ML estimates for known or invented materials

With ML-r2SCAN meta-GGA, we obtain for SnGe4O9 (space group C2) a CBM effective mass of 1.68 m₀.

With ML-r2SCAN+rVV10, we obtain for Ba2LaAlS5 (space group Cmc2_1) a CBM effective mass of 0.57 m₀.

With ML-r2SCAN+U+rVV10, we obtain for InMnCl6 (space group C2) a CBM effective mass of 3.0 m₀.

Calculations on As3O2F5 (space group P2/c) with ML-r2SCAN+rVV10 yield a CBM effective mass of 1.77 m₀.

Calculations on TlSb(SO4)2 (space group P-3) with ML-r2SCAN+U yield a CBM effective mass of 1.73 m₀.

Calculations on C14Br8MgF4N4O4 (space group P-1) with ML-r2SCAN+rVV10 yield a CBM effective mass of 7.1 m₀.

With ML-r2SCAN meta-GGA, we obtain for Rb2LiAsO4 (space group P2_1/m) a CBM effective mass of 0.48 m₀.

Calculations on LiBiF4 (space group C2/c) with ML-r2SCAN meta-GGA yield a CBM effective mass of 1.53 m₀.